Rough figures, taken from calculations and perturbed at random

| formula | space group | case | functional | remark | result |
|---|---|---|---|---|---|
| zinc-blende AlAs | - | O–O defect pair (OAs–OAs) | approximate DFT-HSE06 | the host may rearrange around O_As–O_As(0); the host may rearrange around O_As–O_As(-2) | transition level above valence band (0/-2) 1.84 eV |
| baddeleyite (ZrO2) | - | Cl–Ta defect pair (ClO–TaZr) | approximate DFT-HSE06 | - | transition level above valence band (+4/+2) 0.69 eV |
| α-Al2O3 | R-3c | C on O's site next to a vacancy of O | approximate DFT-HSE06 | the host may rearrange around C_O–v_O(+8); C_O–v_O(+8) may not be converged; C_O–v_O(+6) can rearrange into a lower defect; the host may rearrange around C_O–v_O(+6); C_O–v_O(+6) may not be converged | transition level above valence band (+8/+6) 0.31 eV |
| InGaZnO4 | P2/m | W on In's site next to interstitial H, an ordered alloy | approximate DFT-HSE06 | at or just beyond a band edge in HSE06 | transition level above valence band (+2/+1) 3.08 eV |
| HfZrO4 | Pc | La on Zr's site next to Ta on Hf's site, an ordered alloy | approximate DFT-HSE06 | - | transition level above valence band (0/-1) 4.49 eV |
| baddeleyite-type HfO2 | - | Si–vacancy defect pair (SiHf–VO) | approximate DFT-HSE06 | - | transition level above valence band (-1/-2) 4.95 eV |
| 2H-MoS2 | P63/mmc | N on S's site next to Ti on Mo's site | approximate DFT-HSE06 | - | transition level above valence band (-1/-2) 1.33 eV |
| cubic GaAs | - | Si–vacancy defect pair (SiAs–VAs) | approximate DFT-HSE06 | - | transition level above valence band (0/-2) 1.12 eV |
| wurtzite GaN | P63mc | As–vacancy defect pair (AsN–VN) | approximate DFT-HSE06 | - | transition level above valence band (+1/0) 2.97 eV |
| 4H-SiC | P63mc | vacancy–vacancy defect pair (VC–VC) | approximate DFT-HSE06 | - | transition level above valence band (+2/+1) 1.05 eV |
| β-Si3N4 | - | C–O defect pair (C(Si)–O(i)) | approximate DFT-HSE06 | C_Si–O_i(+2) can rearrange into a lower defect; C_Si–O_i(0) can rearrange into a lower defect; C_Si–O_i can rearrange into a lower defect; the host may rearrange around C_Si–O_i(+2) | transition level above valence band (+2/0) 0.08 eV |
| Ge-I | - | C–C defect pair (CGe–CGe) | approximate DFT-HSE06 | - | transition level above valence band (-2/-3) 1.2 eV |
| cubic InP | F-43m | S–vacancy defect pair (SP–VP) | approximate DFT-HSE06 | the host may rearrange around S_P–v_P(0) | transition level above valence band (+2/0) 1.11 eV |
| zircon-type ZrSiO4 | - | vacancy–H defect pair (Vac(Zr)–H(i)) | approximate DFT-HSE06 | the host may rearrange around v_Zr–H_i(+1) | transition level above valence band (+1/-1) 1.54 eV |
| MgO | Fm-3m | B on Mg's site next to Ga on Mg's site | approximate DFT-HSE06 | B_Mg–Ga_Mg(-2) has rearranged away from the named sites; B_Mg–Ga_Mg(-3) has rearranged away from the named sites; the host may rearrange around B_Mg–Ga_Mg(-3); some electrons of B_Mg–Ga_Mg(-3) may be the host's own | transition level above valence band (-2/-3) 7.05 eV |
| beta-Ga2O3 | - | Si–Ti defect pair (SiGa–TiGa) | approximate DFT-HSE06 | - | transition level above valence band (+2/+1) 3.21 eV |
| diamond (C) | - | Al–B defect pair (AlC–BC) | approximate DFT-HSE06 | - | transition level above valence band (+1/0) 0.36 eV |
| fluorite CaF2 | - | O–F defect pair (O(F)–F(i)) | approximate DFT-HSE06 | O_F–F_i(+1) has rearranged away from the named sites | transition level above valence band (+1/0) 1.5 eV |
| C-type Sc2O3 | - | N–Si defect pair (NO–SiSc) | approximate DFT-HSE06 | - | transition level above valence band (0/-2) 5.36 eV |
| sinoite (Si2N2O) | - | B–P defect pair (BSi–PSi) | approximate DFT-HSE06 | - | transition level above valence band (+1/0) 0.45 eV |
| rutile SnO2 | P42/mnm | Si on Sn's site | approximate DFT-HSE06 | - | transition level above valence band (+1/0) 0.15 eV |
| tetragonal GeO2 | - | As–vacancy defect pair (AsGe–VO) | approximate DFT-HSE06 | - | transition level above valence band (+3/+1) 1.21 eV |
| GaSb-I | - | H in an interstitial position (H(i)) | approximate DFT-HSE06 | the host may rearrange around H_i(-1) | transition level above valence band (+1/-1) 0.68 eV |
| c-Si | - | C–Co defect pair (C(Si)–Co(i)) | approximate DFT-HSE06 | - | transition level above valence band (+1/0) 0.55 eV |